Crystal, Symmetry, System, Functional, Remark, Result
AuBGe7Pt15Rh16Si24 (001), "P1, no. 1", -, ML-r²SCAN, -, adsorption energy of CH3 by r2SCAN -0.08 eV
Ba3Bi4O9, "P21/c, no. 14", -, ML-r2SCAN+rVV10, -, formation energy -2.03 eV per atom
C12H12O2, P21/c, (10-2) surface, ML-r2SCAN+rVV10, -, ionization potential 5.29 eV
amorphous Hf0.86Lu0.14O0.81N0.75, -, -, ML-r2SCAN+rVV10, a learned potential made the glass, formation energy -2.75 eV/atom
Li3AgGa, P21/m, (10-1) surface, ML-RPBE, -, adsorption energy of H by RPBE -0.19 eV
BrClOPa (11-20), "R3m, no. 160", -, ML-r²SCAN, -, work function 4.13 eV
"amorphous Y2O3–GeO2–TiO2 (30.7 mol% Y2O3, 60.1 mol% GeO2, 9.2 mol% TiO2)", -, -, ML-r²SCAN, a learned potential made the glass, formation energy -2.94 eV/atom
Ta6CrPt, I4/mmm, -, ML-r²SCAN, -, resistivity at 300 K 17.2 μΩ cm
Ge4Hf2Ta3, "P21/c, no. 14", -, ML-r²SCAN, -, predicted band gap 0.00 eV
AuCs2F5, "P4/mmm, no. 123", -, ML-r2SCAN+U, -, bulk modulus 21.3 GPa
HfNi2Ga on diamond(111), -, -, ML-r2SCAN with HSE06 band edges, this method failed a lab check, electron barrier 4.19 eV
amorphous HfO2 covered by Os3Cu, -, -, ML-r²SCAN, a learned potential made the glass; this method failed a lab check, effective work function 4.29 eV
Hf2Cu on 3C-SiC(001), -, -, ML-r2SCAN with HSE06 band edges, this method failed a lab check, electron barrier 0.24 eV
AsCu2Tl, "I-42d, no. 122", -, ML-r2SCAN+rVV10, -, bulk modulus 74 GPa
La2Ru2Al, Immm, -, ML-r²SCAN, -, bulk modulus 90 GPa
BaPbS2, "Fd-3m, no. 227", -, ML-HSE, -, predicted band gap 2.68 eV
CaMgNb2O6, "P-1, no. 2", at 300 kelvin, ML-r2SCAN+U, -, isotopically pure lattice thermal conductivity 5.4 W/(m K)
two-layer ZrThS4 slab, -, -, ML-r2SCAN+rVV10, this method failed a lab check, work of separation 0.283 J/m²
LaRhO3(100)/cubic CdSe(110), -, -, ML-r2SCAN+rVV10 with HSE06 band edges, -, valence offset (film less substrate) 0.21 eV
P4/mbm RbAlF4(001) on Fddd Ag2SO4(111), -, -, ML-r2SCAN+rVV10 with HSE06 band edges, -, valence offset (film less substrate) -2.96 eV
Ga7Te10(01-12)/SrN2O6(110), -, -, ML-r2SCAN+rVV10 with HSE06 band edges, -, valence offset (film less substrate) 4.33 eV
"amorphous B2O3–Al2O3–BaO (45.9 mol% B2O3, 18 mol% Al2O3, 36.1 mol% BaO)", -, -, ML-r2SCAN+rVV10, a learned potential made the glass, Young's modulus 46.9 GPa
CsCu5FeO13V3, "P1, no. 1", -, ML-r2SCAN+U, -, bulk modulus 58 GPa
amorphous B60H16Si13O11 (density 2.290 g/cm³), -, -, ML-r2SCAN+rVV10, a learned potential made the glass, formation energy -0.22 eV/atom